Ca3SnO (space group Pm-3m) was studied in ML-r²SCAN, where its R at the reflectance dip equals 30 %.

Within ML-r²SCAN, Bi4InPt6 (space group P-6m2, #187) is found to have a mean imaginary dielectric constant ε₂ due to interband transitions at wavelengths of 800 to 2500 nm of 52.

Within ML-r2SCAN+rVV10, AsIn3P2 (space group Imm2, #44) is found to have a density ρ of 5.0 g/cm3.

AsNOTh2 (space group I-4m2, #119) was studied in ML-r2SCAN shifted to the HSE06 gap + spin-orbit coupling, where its static index of refraction (electronic only) equals 3.1.

Within ML-r2SCAN+rVV10, La4Au3Te8 (space group P-4m2) is found to have an imaginary part of the dielectric constant due to interband transitions at 1 eV of 3.3.

Within ML-r²SCAN, Au3Br12Ge (space group P4/mmm, #123) is found to have an imaginary part of the dielectric constant due to interband transitions at 3 eV of 2.7.

Within ML-r2SCAN+U, Co3GeK2Mg6O13 (space group P4/mmm, #123) (calculated at 300 K) is found to have a median group velocity of heat-carrying phonons of 3.8 km/s.

Within ML-r²SCAN, Sc2Sr3Zn3 (space group P6_3/m, #176) is found to have a R(650 nm) of 57 %.

Within ML-r2SCAN shifted to the HSE06 gap, GeO5Y2 (space group Ama2, #40) is found to have a static index of refraction (electronic only) of 1.8.

Within ML-r²SCAN, MgSe2 (space group Pa-3, #205) is found to have a lattice vibrational free energy at 298 K of -21 meV/atom.

HfAu4Zn2 (space group R-3m) was studied in ML-r²SCAN, where its volume-normalized absorption cross section of a small nanosphere in water (400–700 nm) equals 20 μm²/μm³.

A Cu-on-Zn substitution in SeTeZn2 (space group P-4m2, #115) was studied in ML-r2SCAN+rVV10, against HSE06's band edges, where its ionisation energy of the defect's deepest level with respect to the closer band edge equals 0.7 eV.

Within ML-r²SCAN, In3Ni3Sc14 (space group Pnnm, #58) is found to have an imaginary part of the dielectric constant due to interband transitions at 0.5 eV of 51.

Al2Hf2Zr (space group I4/mmm, #139) was studied in ML-r²SCAN, where its ρ_0λ along the best axis equals 9 ×10⁻¹⁶ Ω m².

F6GaInSr (space group P312, #149) was studied in ML-r²SCAN, where its electron density-of-states effective mass equals 0.9 mₑ.

Within ML-r²SCAN, Ge2La6NiS14 (space group P1, #1) (calculated at 300 K) is found to have a lattice thermal conductivity along the c axis of 1.8 W/(m K).

O4PbW (space group P2/c, #13) was studied in ML-HSE06, where its estimated minimum direct band gap with spin-orbit coupling equals 3.9 eV.

AlPtTa (space group F-43m, #216) was studied in ML-r²SCAN, where its magnitude of d_h equals 0.0 pC/N.

Within ML-r2SCAN+rVV10, MgMn4As2 (space group Cmmm) is found to have a Poisson ratio of 0.30.

AgAsO6Sc2 (space group C2/c, #15) was studied in ML-r2SCAN+rVV10, where its cell volume per atom equals 13 A^3/atom.

Within ML-r2SCAN+rVV10, CoAl(110) on Ca-ended CaSnO3(010) (orthorhombic perovskite structure) (remark: this method failed a lab check) is found to have a Young contact angle θ_Y of 125 °.

AsLa2Mn2Pd5Pt7Si (space group P-6m2, #187) was studied in ML-r²SCAN, where its unscreened free-carrier plasma energy ħω_p equals 3.0 eV.

Within ML-r²SCAN, NiRh3Sn4Sr2 (space group P-4m2, #115) is found to have a Drude plasma energy (maximum over directions) of 4.5 eV.

Within ML-HSE06, the (01-12) surface plane of CaF6Sn (space group R-3, #148) (from the bulk band edges) is found to have an EA of 3.5 eV.